Output of a DFT surrogate for materials that may not exist.

1. non-crystalline silicon scandium lanthanum oxide (Si0.61Sc0.27La0.12O1.805): ML-HSE06 (remark: a learned potential made the glass) estimated electronic band gap taking tail states into account 5.71 eV
2. non-crystalline Se-Ga-S-Te (24 at.% Ga, 22 at.% S and 18 at.% Te, balance Se): ML-r2SCAN+D3 (remark: a learned potential made the glass) estimated Eg (without band tails) 1.17 eV
3. non-crystalline Te-As-Al (27 at.% As and 7 at.% Al, balance Te): ML-HSE06 (remark: a learned potential made the glass) estimated Eg (without band tails) 1.33 eV
4. non-crystalline Si24La12.8Y3.2O36N24: ML-HSE06 (remark: a learned potential made the glass) estimated electronic band gap taking tail states into account 4.20 eV
5. amorphous Sb10Si7As83: ML-HSE06 (remark: a learned potential made the glass) estimated Eg (without band tails) 1.63 eV
6. non-crystalline S-Ge-Ga (17 at.% Ge and 17 at.% Ga, balance S): ML-HSE06 (remark: a learned potential made the glass) estimated Eg (without band tails) 2.80 eV
7. amorphous Sr37Si32Al31 oxide: ML-r2SCAN (remark: a learned potential made the glass) estimated electronic band gap taking tail states into account 4.18 eV
8. amorphous Al43As41La16 oxide: ML-r2SCAN (remark: a learned potential made the glass) estimated electronic band gap taking tail states into account 3.80 eV
9. amorphous As34Ge24S42: ML-HSE06 (remark: a learned potential made the glass) estimated Eg (without band tails) 2.17 eV
10. non-crystalline S-As-Si (21 at.% As and 7 at.% Si, balance S): ML-r2SCAN+D3 (remark: a learned potential made the glass) estimated Eg (without band tails) 2.31 eV
11. non-crystalline silicon scandium strontium oxide (Si0.46Sc0.44Sr0.1O1.68): ML-HSE06 (remark: a learned potential made the glass) estimated electronic band gap taking tail states into account 5.57 eV
12. amorphous As61La29Al10 oxide: ML-r2SCAN (remark: a learned potential made the glass) estimated electronic band gap taking tail states into account 3.72 eV